{"compound": "amorphous (La2O3)0.574(Y2O3)0.278(SiO2)0.148", "method": "ML-r2SCAN", "remark": "a learned potential made the glass", "estimated gap with tail states [eV]": 3.9}
{"compound": "amorphous (SiO2)0.626(MgO)0.275(Y2O3)0.099", "method": "ML-HSE06", "remark": "a learned potential made the glass", "estimated gap with tail states [eV]": 5.7}
{"compound": "amorphous Ga15Si9As22Te54", "method": "ML-r2SCAN+D3", "remark": "a learned potential made the glass", "estimated gap without tail states [eV]": 1.1}
{"compound": "amorphous As89Sr11 oxynitride with 16% N", "method": "ML-r2SCAN", "remark": "a learned potential made the glass", "estimated gap with tail states [eV]": 2.7}
{"compound": "amorphous Sb14Te86", "method": "ML-HSE06", "remark": "a learned potential made the glass", "estimated gap without tail states [eV]": 1.1}
{"compound": "amorphous Ga23As30S47", "method": "ML-r2SCAN+D3", "remark": "a learned potential made the glass", "estimated gap without tail states [eV]": 1.8}
{"compound": "amorphous Al50La33Ta10Si7 oxide", "method": "ML-HSE06", "remark": "a learned potential made the glass", "estimated gap with tail states [eV]": 5.4}
{"compound": "amorphous Ge57Te12S31", "method": "ML-HSE06", "remark": "a learned potential made the glass", "estimated gap without tail states [eV]": 1.6}
{"compound": "amorphous Y0.44Si0.41Ta0.15O1.15N0.47", "method": "ML-HSE06", "remark": "a learned potential made the glass", "estimated gap with tail states [eV]": 4.0}
{"compound": "amorphous Si0.69Y0.23La0.08O1.187N0.439", "method": "ML-HSE06", "remark": "a learned potential made the glass", "estimated gap with tail states [eV]": 4.6}
{"compound": "amorphous Si69Mg31 oxynitride with 32% N", "method": "ML-HSE06", "remark": "a learned potential made the glass", "estimated gap with tail states [eV]": 4.4}
{"compound": "amorphous As21Si6S73", "method": "ML-HSE06", "remark": "a learned potential made the glass", "estimated gap without tail states [eV]": 3.0}
{"compound": "amorphous (Al2O3)0.69(Y2O3)0.17(Ta2O5)0.14", "method": "ML-HSE06", "remark": "a learned potential made the glass", "estimated gap with tail states [eV]": 5.2}
{"compound": "amorphous (SiO2)0.718(La2O3)0.147(Sc2O3)0.135", "method": "ML-HSE06", "remark": "a learned potential made the glass", "estimated gap with tail states [eV]": 5.8}
{"compound": "amorphous Ge23Si15Se62", "method": "ML-HSE06", "remark": "a learned potential made the glass", "estimated gap without tail states [eV]": 2.4}
{"compound": "amorphous Ge28Sb14Te58", "method": "ML-r2SCAN+D3", "remark": "a learned potential made the glass", "estimated gap without tail states [eV]": 0.9}